A machine-learned model estimated all of the following values to approximate the stated functional; they are not calculations or measurements. Some random noise has been added.

At the estimated r2SCAN level, the relaxed work of separation (impurity left on the energetically preferred surface) for an interface holding a sheet density of 5.7e14 S atoms per cm² between In(101) and TiSi-ended Ti5Si3(10-11) (Mn5Si3 structure) (remark: not checked against measurements) is 0.4 J/m2.
The short answer is that the estimated HSE06 binding energy (cost of moving the two defects far apart, all species neutral) for ZrSiO4 containing Al occupying one Si site and Sr substituting for Si as nearest neighbours is 0.42 eV.
Within estimated r2SCAN+rVV10, the work of separation for Rh(111) on corundum-type In2O3(0001) with a sheet density of 1.4e15 Si atoms per cm² where the two meet (remark: this method failed a lab check: a work of adhesion's change between two substrates) comes to about 1.9 J/m2.
Estimated HSE06 | silicon with In occupying one Si site sitting right next to Sc at an interstitial site | binding energy (neutral pair relative to its separate neutral parts, positive if bound) | 2.0 eV
The estimated HSE06 data give the pair binding energy (energy of the isolated neutral defects minus that of the neutral pair) for GaN (P63mc) with a single Sc interstitial sitting right next to Li at a site normally held by Ga as 6.3 eV.
For reference, the estimated r2SCAN+rVV10 relaxed work of separation (cost per unit area of detaching the film, with the impurity on the more favourable face) for Cr(110) on α-MoB-type WB(112) with 2.6e14 C atoms per square centimetre trapped beneath the film (remark: this method has passed no lab check, and failed one on pairs that react) is about 3.76 J/m².
In this work, the neutral complex binding energy for the Co interstitial with the O_i defect as its nearest neighbour in germanium at the estimated HSE06 level is 0.1 eV.
The value we adopt for the estimated r2SCAN segregation energy (minimum dopant energy over interface sites minus its energy within the semiconductor) of the Zr_i defect at the boundary between Ge(001) and a film of RhSi (FeSi type) (remark: an idealized interface) is -3.3 eV.
In the case of the nearest-neighbour pair of As substituting for Ge and substitutional Ni on the Si site in SiGe, ordered as zinc blende (the real alloy is random), the pair binding energy (neutral charge states, negative if unbound) from estimated HSE06 is 1.8 eV.
When a complex of La substituting for Zn and a single Ta atom replacing Zn at nearest-neighbour separation in ZnO (P63mc) (remark: all defects neutral) is treated with estimated HSE06, the pairwise binding energy is -0.2 eV.
For one S atom in an interstitial position trapped at an empty O lattice site in anatase TiO2 (remark: all defects neutral), estimated HSE06 gives the defect-defect binding energy as 5.0 eV.
[estimated HSE06] The binding energy for the first-neighbour pair formed by the Sr-on-Si substitution and the vanadium interstitial in SiGe, ordered as zinc blende (the real alloy is random) (remark: all defects neutral) is 2.21 eV.
What does estimated HSE06 give for the total binding energy (neutral cluster relative to all its separate neutral parts, positive if bound) of the In2SV complex in Ge (Fd-3m)? 4.5 eV.
Applied to the first-neighbour pair formed by substitutional Si on the O site and Fe occupying one Be site in BeO (P63mc) (remark: all defects neutral), estimated HSE06 gives the binding energy as 6.6 eV.
Result for the Ge vacancy in the first coordination shell of Ba at a site normally held by Si in SiGe, ordered as zinc blende (the real alloy is random) (remark: all defects neutral), estimated HSE06 level, binding energy: about 2.9 eV.
